Machine-learning estimates, not calculations

Sn substituting for Ga and As on the O sublattice on neighbouring sites in crystalline InGaZnO4, with Ga and Zn ordered in rows was studied in surrogate HSE06, where its energy gain upon As_O(+3) + Sn_Ga(+1) → As_O–Sn_Ga(+4) equals -1.5 eV.
Within estimated HSE06, B replacing a Hf atom next to a S_O substitution in monoclinic HfO2 is found to have a binding energy when E_F lies at the host's own trapped hole's level of 3.95 eV.
Within surrogate HSE06, the Na_i-Ni_i pair in 4H-SiC is found to have a binding energy of the complex formed via Na_i(+1) + Ni_i(+1) → Na_i–Ni_i(+2) of -0.23 eV.
Within ML-HSE06, C on In's site next to Hf on In's site in bixbyite In2O3 is found to have a binding energy (positive if they attract) (C_In(+1) + Hf_In(+1) → C_In–Hf_In(+2)) of 0.16 eV.